Estimates from a network trained on simulations for known or invented materials (not simulated directly).

rhombohedral RuNa2SbO6 [No. 148], (0001) surface plane, from the bulk band edges | ML-DFT (r2SCAN) | EA 3.99 eV